crystal  symmetry  case  functional  enthalpy of dissolution of the solute from its elemental form [eV]
As  R-3m, rhombohedral  isolated Ti solute atom  ML-r2SCAN+rVV10  -0.3
Ru  P63/mmc, hexagonal  isolated Cu solute atom  ML-r²SCAN  0.9
bcc Ta  -  isolated Al solute atom  ML-r²SCAN  -0.4
In  I4/mmm, tetragonal  isolated Al solute atom  ML-r²SCAN  0.6
W  -  isolated Ta solute atom  ML-r²SCAN  -0.5
Ir  Fm-3m, cubic  isolated Co solute atom  ML-r²SCAN  0.1
Nb  -  isolated Ge solute atom  ML-r²SCAN  -1.0
Ag  -  isolated Se solute atom  ML-r²SCAN  0.1